Estimates, from a fitted model

The accepted ML-estimated high-frequency dielectric constant of GeSb12O20 is 5.8. The accepted ML-estimated high-frequency dielectric constant of AsHS3 is 5.6.